ML estimates.

Calculations on monoclinic SrV(CrO4)2 [C2, monoclinic] with ML-r2SCAN+U and HSE06 yield a high-frequency dielectric constant of 4.05.